Machine-learning estimates, not calculations

estimated HSE predicts that the Ag–C complex (Ag(Ga)–C(Ga)) in wurtzite gallium(III) nitride has an E_bind for neutral pair from neutral constituents (energy cost of separating the pair) of 3.73 eV.
ML-HSE predicts that the Mn–Sc complex (Mn(Mo)–Sc(Mo)) in 2H-molybdenum(IV) sulfide has an E_bind for Mn(Mo)^1+ + Sc(Mo)^1- ⇌ (Mn(Mo)–Sc(Mo))^0 (energy cost of separating the pair) of 0.52 eV.
ML-HSE predicts that S on Ge's site next to interstitial Cu in diamond-cubic Ge (Fd-3m) has an E_bind for Fermi energy at the conduction band edge (energy cost of separating the pair) of 0.79 eV.
ML-predicted HSE predicts that interstitial Cr next to interstitial H in alpha-SnO (P4/nmm) has an E_bind for Fermi energy at mid-gap (energy cost of separating the pair) of 0.09 eV.
surrogate HSE predicts that the Al–Al complex (Al(Si)–Al(Si)) in 3C-silicon carbide (F-43m) (remark: shallow levels aren't counted) has a (0/1-) defect level above the top of the valence band of 0.28 eV.
surrogate HSE predicts that S on N's site next to Y on Si's site in beta-Si3N4 (P63/m) (remark: shallow levels aren't counted) has a (2+/1+) defect level above the top of the valence band of 0.01 eV.
ML-HSE predicts that the Be–K complex (Be(Hf)–K(i)) in baddeleyite-type hafnium dioxide (remark: shallow levels aren't counted) has a (2+/1+) defect level above the top of the valence band of 0.42 eV.
ML-HSE predicts that the P–Re complex (P(O)–Re(Zr)) in HfZrO4 (HZO) (Pc) (ordered alloy structure) has an E_bind for P(O)^1- + Re(Zr)^3+ ⇌ (P(O)–Re(Zr))^2+ (energy cost of separating the pair) of 1.94 eV.
estimated HSE gives the Cd–Si complex (Cd(Sn)–Si(Sn)) in tetragonal rutile stannic oxide an E_bind for Cd(Sn)^0 + Si(Sn)^1+ ⇌ (Cd(Sn)–Si(Sn))^1+ (energy cost of separating the pair) of 0.9 eV.
ML-estimated HSE predicts that Li on Al's site next to Li on Al's site in alpha-Al2O3 (R-3c) (remark: shallow levels aren't counted) has a (1-/2-) defect level above the top of the valence band of 1.78 eV.
surrogate HSE gives Mn on Al's site next to Ti on Al's site in wurtzite AlN (P63mc) an E_bind for neutral pair from neutral constituents (energy cost of separating the pair) of 2.04 eV.
ML-estimated HSE predicts that Cu on Hf's site next to Zr on Hf's site in HfSiO4 (I41/amd) has an E_bind for Cu(Hf)^3- + Zr(Hf)^1- ⇌ (Cu(Hf)–Zr(Hf))^4- (energy cost of separating the pair) of -0.71 eV.
ML-predicted HSE predicts that Na on Ge's site next to Ti on Ge's site in α-quartz GeO2 (P3121) has an E_bind for Na(Ge)^0 + Ti(Ge)^0 ⇌ (Na(Ge)–Ti(Ge))^0 (energy cost of separating the pair) of 0.92 eV.
ML-predicted HSE predicts that the P–Be complex (P(Si)–Be(i)) in zinc-blende SiGe (ordered alloy structure) has an E_bind for P(Si)^1+ + Be(i)^0 ⇌ (P(Si)–Be(i))^1+ (energy cost of separating the pair) of 0.2 eV.
estimated HSE predicts that Al on Ca's site next to Zn on Ca's site in CaF2 (Fm-3m) (remark: shallow levels aren't counted) has a (2+/1+) defect level above the top of the valence band of 0.97 eV.
estimated HSE gives As hopping between interstitial positions in diamond-cubic carbon (Fd-3m) (q=-1) a migration barrier of 4.99 eV.
ML-estimated HSE predicts that Ge on Zn's site next to Re on Zn's site in wurtzite ZnO (P63mc) (remark: shallow levels aren't counted) has a (2+/1+) defect level above the top of the valence band of 2.04 eV.
ML-HSE predicts that the Se–Se complex (Se(N)–Se(N)) in sinoite (disilicon dinitride oxide) (remark: shallow levels aren't counted) has a (0/2-) defect level below the bottom of the conduction band of 1.04 eV.
surrogate HSE gives the Mn–Si complex (Mn(i)–Si(i)) in c-silicon an E_bind for neutral pair from neutral constituents (energy cost of separating the pair) of 2.36 eV.
surrogate r²SCAN predicts that Ni hopping between interstitial positions in tetragonal strontium titanium oxide (I4/mcm) (q=+4) has a migration barrier of 2.21 eV.
ML-HSE predicts that Mg on Si's site next to interstitial Na in α-quartz SiO2 (P3221) (remark: shallow levels aren't counted) has a (1+/0) defect level above the top of the valence band of 1.46 eV.
ML-estimated HSE predicts that the Fe–Si complex (Fe(In)–Si(In)) in c-indium sesquioxide has an E_bind for neutral pair from neutral constituents (energy cost of separating the pair) of 0.64 eV.
estimated HSE predicts that the vacancy–Cu complex (V(Zr)–Cu(i)) in monoclinic zirconium oxide (remark: shallow levels aren't counted) has a (1+/1-) defect level above the top of the valence band of 1.46 eV.
ML-HSE gives interstitial O next to interstitial vanadium (V, which isn't a vacancy) in InGaZnO4 (P2/m) (an ordered alloy) (remark: shallow levels aren't counted) a (3+/1+) defect level above the top of the valence band of 1.37 eV.